Compound  Space group  System  Method  Remark  Result
glassy HfO2-ZrO2-TiO2 (23 mol% ZrO2 and 12 mol% TiO2, balance HfO2)  -  -  ML-r2SCAN+rVV10  a learned potential made the glass  volumetric mass density 7.98 g/cm3
glassy Si0.71Al0.18La0.11O1.64N0.14  -  -  ML-r2SCAN meta-GGA  a learned potential made the glass  formation energy per atom (ΔE_f) -2.86 eV per atom
cubic CuI(110) covered by tetragonal Ag2BaGeS4(001)  -  -  ML-r2SCAN+rVV10  this method failed a lab check  work of interfacial separation 0.38 J/m2
CaSiO3 (calcium metasilicate)  C2/c  Li_{Ca} center  ML-DD-RSH-CAM  further charges may be stable  charge-state transition level (+/0) referenced to the VBM 1.04 eV
In2Cs2SiSe6  P-1  -  ML-r2SCAN and r2SCAN+rVV10  -  high-frequency dielectric constant 4.59
SnCo5Ti4  P4/mmm  -  ML-r2SCAN meta-GGA  -  unscreened plasma frequency 2.86 eV
glassy Al0.64Zr0.36O0.67N0.67  -  -  ML-r2SCAN with HSE06's shift  a learned potential made the glass; this method failed a lab check  estimated Tauc gap energy E_T 3.60 eV
Na2In4NiPt  Pm-3m  (100) surface  an ML model of the study of adsorption in HSE06 (starting from r2SCAN's structures)  -  hybrid-DFT (HSE06) adsorption energy for *S -1.52 eV
rhombohedral NiTiO3(0001)/orthorhombic Ta3N5(001) interface  -  -  ML-r2SCAN+rVV10 with HSE06 band edges  -  hole barrier from NiTiO3 into Ta3N5 -1.59 eV
BaCa2LaIr  P4/mmm  (201) surface  ML-r2SCAN meta-GGA  -  surface energy per unit area 0.58 J/m2
cubic LaRu2(100) on top of rhombohedral AgInO2(01-12)  -  -  ML-r2SCAN+rVV10 with HSE06 band edges  this method failed a lab check  Schottky barrier to the conduction band -0.19 eV
CuNd2CsSe4  Cmcm  v_{Se} center  ML-DD-RSH-CAM  further charges may be stable; 4f levels left out  charge-state transition level (+/0) referenced to the VBM 1.88 eV